crystal & functional & remark & Young's modulus [GPa] \\
\hline
Si₀.₅₆₈C₀.₂₉₅N₀.₁₃₆:H glass (12 at.% H, 2.102 g/cm3) & ML-r²SCAN+rVV10 & a learned potential made the glass & 115 \\
Nb-Pb-O glass (cation ratio Nb:Pb = 71:29) & ML-r²SCAN+rVV10 & a learned potential made the glass & 50.1 \\
La-Ba-Ti-O glass (cation ratio La:Ba:Ti = 66:19:15) & ML-r²SCAN+rVV10 & a learned potential made the glass & 68 \\
amorphous N54Si39O7 at 3.077 g/cm³ & ML-r²SCAN+rVV10 & a learned potential made the glass & 272 \\
glassy Si0.57B0.43O0.518N0.845 & ML-r²SCAN+rVV10 & a learned potential made the glass & 142 \\
Nb-Ge-O glass (cation ratio Nb:Ge = 64:36) & ML-r²SCAN+rVV10 & a learned potential made the glass & 58 \\
cobalt-zirconium-germanium-boron glass (75 at.% Co, 12 at.% Zr, 9 at.% Ge and 4 at.% B) & ML-DFT (r2SCAN) & a learned potential made the glass; the modulus is about 15% above a fully relaxed glass's & 139 \\
hafnium-nitrogen-hydrogen glass (49 at.% Hf, 11 at.% N and 40 at.% H, 2.066 g/cm3) & ML-r²SCAN+rVV10 & a learned potential made the glass & 137 \\
Si₂₄.₃Y₉.₁Al₄.₅B₃.₃O₂₈.₈N₃₀ glass & ML-r²SCAN+rVV10 & a learned potential made the glass & 139 \\
lithium-carbon-hydrogen glass (36 at.% Li, 39 at.% C and 25 at.% H, 2.651 g/cm3) & ML-r²SCAN+rVV10 & a learned potential made the glass & 227 \\
Si₃₇.₅Sr₁.₂O₃₁.₉N₂₉.₅ glass & ML-r²SCAN+rVV10 & a learned potential made the glass & 151 \\
Hf-Zr-P-O glass (cation ratio Hf:Zr:P = 47:37:16) & ML-r²SCAN+rVV10 & a learned potential made the glass & 120 \\